Machine-learning estimates, not calculations

With ML-predicted HSE, we obtain for interstitial Li adjacent to interstitial N in beta-Ga2O3 in C2/m an E_b for Fermi level at the conduction band minimum (isolated defects minus complex) of 1.05 eV.
With ML-HSE, we obtain for substitutional Mn on the Ga site adjacent to interstitial C in wurtzite GaN an E_b for Mn_{Ga}× + C_{i}• -> (Mn_{Ga}-C_{i})• (isolated defects minus complex) of 1.33 eV.